Output of a DFT surrogate:

ML-HSE06 with spin–orbit coupling predicts that the junction between InPSb (Sb content 93.75%) and CdS0.6875Se0.125Te0.1875, strained to Hg0.625Zn0.375Te (001) (remark: this method failed a lab check) has a barrier height for electrons going from the first layer to the second layer of -0.14 eV. ML-r²SCAN+rVV10 with HSE06 band edges gives trigonal GeO2(10-11)/tetragonal HgCdTe2(001) [zincblende (100)] a barrier height for holes going from the film to the substrate of -3.46 eV.